Surrogate-model predictions

According to estimated r2SCAN+rVV10, the Al(001)/α-silicon nitride-structured Si3N4(10−10) interface (remark: this method failed its lab check) has a W_sep of 2.71 J m-2.